At the ML-r²SCAN level, Hg2GeSnP4 (I-4) shows a largest harvesting figure of 0.30 GPa.